Output of a DFT surrogate for known or invented materials.

Calculations on Cu2BaO4 in I41/a, No. 88 with ML-DFT-HSE06 yield a linear birefringence of 0.627.

With ML-HSE06, of the electrons alone, at long wavelengths, we obtain for HfGa3LaCa2Si2O14 in C2, No. 5 a linear birefringence of 0.033.

Calculations on Be3Mg3Se4Br4 in I213, No. 199 with ML-DFT-HSE06 yield a linear birefringence of 0.001.

With ML-DFT-HSE06, we obtain for Gd2PbS4 in Cccm, No. 66 a linear birefringence of 0.070.

Calculations on TaTiGaO6 in P42nm, No. 102 with ML-DFT-HSE06 yield a linear birefringence of 0.135.

With ML-DFT-r2SCAN, we obtain for Li6Ti3ZnTe6Os2O9 in P1 a linear birefringence of 1.117.

Calculations on VAuBa2O6 in P21/c, No. 14 with ML-DFT-r2SCAN yield a linear birefringence of 0.312.

Calculations on Ba2AlNbO6 (barium aluminum niobate) in P21/c, No. 14 with ML-DFT-r2SCAN yield a linear birefringence of 0.013.

Calculations on Ga3RbP6O20 in C2/c, No. 15 with ML-DFT-r2SCAN yield a linear birefringence of 0.017.

With ML-DFT-HSE06, we obtain for NiSiB2O6 in R-3, No. 148 a linear birefringence of 0.088.

With ML-DFT-HSE06, we obtain for PbZrS3 in P-1, No. 2 a linear birefringence of 0.340.

With ML-DFT-HSE06, we obtain for BaC2 (barium acetylide) in I4/mmm, No. 139 a linear birefringence of 0.129.

Calculations on Nb4TiPd3O12N4 in Cm, No. 8 with ML-HSE06, of the electrons alone, at long wavelengths yield a linear birefringence of 0.304.

With ML-DFT-HSE06, we obtain for double perovskite IrMgSm2O6 a linear birefringence of 0.128.

With ML-r2SCAN and r2SCAN+rVV10, we obtain for ThS3 in P21/m, No. 11 a linear birefringence of 0.378.

With ML-DFT-r2SCAN, we obtain for CeThN2Te in I4mm a linear birefringence of 0.234.

Calculations on SnThO4 in Imm2, No. 44 with ML-r2SCAN, of the electrons alone, at long wavelengths yield a linear birefringence of 0.063.

Calculations on GaSiAg3Se3O2 in R-3, No. 148 with ML-DFT-r2SCAN yield a linear birefringence of 0.103.

Calculations on Ga2CBr2 in P-3m1, No. 164 with ML-r2SCAN and r2SCAN+rVV10 yield a linear birefringence of 0.349.

With ML-HSE06, of the electrons alone, at long wavelengths, we obtain for Ca3Al2O6 (tricalcium aluminate) in P1, No. 1 a linear birefringence of 0.023.

With ML-HSE06, of the electrons alone, at long wavelengths, we obtain for Pb2SiPoO6 in C2/m, No. 12 a linear birefringence of 0.100.

With ML-DFT-HSE06, we obtain for Ga3Li4Ge3O12I in P-43n, No. 218 a linear birefringence of 0.006.

With ML-r2SCAN and r2SCAN+rVV10, we obtain for Sr3GeP2S7 in P-1, No. 2 a linear birefringence of 0.116.

Calculations on W3Bi4Co4SO24 in P-31c, No. 163 with ML-DFT-HSE06 yield a linear birefringence of 0.077.

Calculations on InGaZn3O6 in R3m, No. 160 with ML-DFT-r2SCAN yield a linear birefringence of 0.013.

Calculations on K2Rb6ZnPd3F24 in P-1 with ML-DFT-HSE06 yield a linear birefringence of 0.068.

Calculations on Sc(SH)3 in P212121 with ML-DFT-HSE06 yield a linear birefringence of 0.092.

Calculations on Hg3SnMg3Rb2As14 in P2, No. 3 with ML-r2SCANh, of the electrons alone, at long wavelengths yield a linear birefringence of 0.392.

With ML-r2SCAN+U and HSE06, we obtain for Ti3LaO6 in C2/c, No. 15 a linear birefringence of 0.171.

With ML-DFT-HSE06, we obtain for LiRb2AsS4 in P-1, No. 2 a linear birefringence of 0.058.

Calculations on CsAu(SO4)2 in P-1 with ML-DFT-HSE06 yield a linear birefringence of 0.397.

Calculations on In3PtNa3O8 in R-3m, No. 166 with ML-DFT-r2SCAN yield a linear birefringence of 0.378.